Estimated by a model fitted to DFT

[estimated r2SCAN+rVV10] Au(100) grown on Cu2SiS3(010) (remark: this method failed a lab check: work of separation): work per unit area to separate the interface into two free surfaces = 1.14 J/m²
[estimated r2SCAN+rVV10] LaS(100) grown on Ti3AlC(100): work per unit area to separate the interface into two free surfaces = 2.06 J/m²
[estimated r2SCAN+rVV10] Ti2AlN(0001) grown on Dy2O2Te(101) (remark: this method failed a lab check: work of separation): work per unit area to separate the interface into two free surfaces = 2.28 J/m²
[estimated r2SCAN+rVV10] P21/c Pd7Se2(001) on Pnma Ba3GeO(010) (remark: this method failed a lab check: work of separation): work per unit area to separate the interface into two free surfaces = 1.81 J/m²
[estimated r2SCAN+rVV10] BaZnOS(010) grown on CaS(100): work per unit area to separate the interface into two free surfaces = 0.51 J/m²
[estimated r2SCAN+rVV10] Ag2BaSnS4(001) grown on KCl(100): work per unit area to separate the interface into two free surfaces = 0.22 J/m²
[estimated r2SCAN+rVV10] BaZrO3(110) grown on tetragonal PbTiO3(100): work per unit area to separate the interface into two free surfaces = 2.02 J/m²
[estimated r2SCAN+rVV10] Sn(100) grown on ScB2(0001): work per unit area to separate the interface into two free surfaces = 2.57 J/m²